* amorphous 54.2ZrO2-32.8SiO2-13Al2O3 (mol%): ML-DFT (r2SCAN) (remark: a learned potential made the glass) DC dielectric constant 12.6
* amorphous Si63N37 (2.342 g/cm3): ML-DFT (r2SCAN) (remark: a learned potential made the glass) DC dielectric constant 11.7
* amorphous Ge18Sb5Te54Se23: ML-DFT (r2SCAN) (remark: a learned potential made the glass) DC dielectric constant 21.6
* amorphous 34.2La2O3-65.8HfO2 (mol%): ML-DFT (r2SCAN) (remark: a learned potential made the glass) DC dielectric constant 22.4
* amorphous As7S93: ML-DFT (r2SCAN) (remark: a learned potential made the glass) DC dielectric constant 4.97
* amorphous Al0.37Hf0.36Si0.27O1.146N0.446: ML-DFT (r2SCAN) (remark: a learned potential made the glass) DC dielectric constant 12.2
* amorphous Si0.75B0.18Al0.07O0.645N0.82: ML-DFT (r2SCAN) (remark: a learned potential made the glass) DC dielectric constant 6.26
* amorphous Si47Zn42In11 oxide: ML-DFT (r2SCAN) (remark: a learned potential made the glass) DC dielectric constant 8.1
* amorphous Zr0.83La0.17O1.393N0.348: ML-DFT (r2SCAN) (remark: a learned potential made the glass) DC dielectric constant 26.4
* amorphous 44TiO2-17.6K2O-30.2GeO2-8.2Nb2O5 (mol%): ML-DFT (r2SCAN) (remark: a learned potential made the glass) DC dielectric constant 12.7
* amorphous As34Ge8Si4Se54: ML-DFT (r2SCAN) (remark: a learned potential made the glass) DC dielectric constant 9.9
* amorphous Y72C28 at 2.800 g/cm³: ML-DFT (r2SCAN) (remark: a learned potential made the glass) DC dielectric constant 16.9
* amorphous 94.2Al2O3-5.8TeO2 (mol%): ML-DFT (r2SCAN) (remark: a learned potential made the glass) DC dielectric constant 8.8
* amorphous Sb31Ge25Te25Se19: ML-DFT (r2SCAN) (remark: a learned potential made the glass) DC dielectric constant 34.2
* amorphous 77TeO2-23BaO (mol%): ML-DFT (r2SCAN) (remark: a learned potential made the glass) DC dielectric constant 18.2
* amorphous 41TiO2-32ZrO2-19SrO-8HfO2 (mol%): ML-DFT (r2SCAN) (remark: a learned potential made the glass) DC dielectric constant 21.5
* amorphous W51La38Ba11 oxynitride with 18% N: ML-DFT (r2SCAN) (remark: a learned potential made the glass) DC dielectric constant 16.0
* amorphous Bi24Se70Ti6: ML-DFT (r2SCAN) (remark: a learned potential made the glass) DC dielectric constant 22.4
* amorphous Ta0.59Al0.41O1.089N0.667: ML-DFT (r2SCAN) (remark: a learned potential made the glass) DC dielectric constant 17.6
* amorphous 52SnO2-41ZnO-7ZrO2 (mol%): ML-DFT (r2SCAN) (remark: a learned potential made the glass) DC dielectric constant 15.2
* amorphous As6Se94: ML-DFT (r2SCAN) (remark: a learned potential made the glass) DC dielectric constant 8.4
* amorphous Co43Ti38Hf19 oxide: ML-DFT (r2SCAN) (remark: a learned potential made the glass) DC dielectric constant 20.6
* amorphous 81.7ZnO-7.5Ga2O3-10.8WO3 (mol%): ML-DFT (r2SCAN) (remark: a learned potential made the glass) DC dielectric constant 13.7
* amorphous 27K2O-20.5Al2O3-36.1SiO2-16.4B2O3 (mol%): ML-DFT (r2SCAN) (remark: a learned potential made the glass) DC dielectric constant 5.90